1. VZn₃/ZnO(0001) Schottky contact: ML-r2SCAN with HSE06 band edges (remark: this method failed a lab check) barrier height ΦBn -0.32 eV
2. YB₁₂/Si(111) Schottky contact: ML-r2SCAN with HSE06 band edges (remark: this method failed a lab check) barrier height ΦBn 0.46 eV